Estimates, from a fitted model

Columns: ML-estimated enthalpy of formation [eV/atom]; ML-estimated incompressibility [GPa]; ML-estimated Young's modulus [gigapascals]
CsLi2ClO | -1.97, 29, 42.3
Cs5In10AsS19 | -0.96, 24, 32.5
SeSCl2 [Pca21] | -0.28, 9, 12.5
CaRu2 | -0.05, 150, 127
ZnGaO2 | -1.93, 130, 128
Sb3S | -0.14, 41, 51
HfAs2 | -0.85, 130, 179
Ga2Zn | -0.06, 65, 85
Ce2C | -0.36, 50, 62
Na3Co | 0.19, 14, 12.5
Pd6.85Ni0.15Au | -0.03, 190, 139
CsAu3.97V0.03F13 | -1.35, 18, 22.3
Ga5Ge3 | -0.03, 64, 79
LiSi6Fe6 [P6/mmm] | -0.34, 170, 253
ScCoF6 | -3.18, 15, 52
HfP3 | -0.78, 120, 169
Sn0.87Mn0.13O2 | -1.94, 210, 256
VIr2As | -0.39, 240, 220
Dy6Ag3PIr6S25 | -1.10, 90, 91
TlAsS | -0.23, 22, 25.5
Ta2As | -0.46, 200, 232
CdH4NO4 | -0.71, 24, 27.1
ErSiNi4 | -0.60, 160, 194
Ni17Fe4 | -0.08, 180, 219
MnCrGe | -0.18, 110, 166
Cs2PbI6 | -1.05, 11, 13.6
Y3Rh4 | -0.76, 120, 99
IGe [P213] | -0.22, 16, 21.7
Sc7Zn2 | -0.28, 63, 92
Zr4Ag2C2N2O9 | -2.24, 100, 94
PCl5 | -0.75, 7.5, 11.5
BaSbCl7 | -1.56, 17, 20.7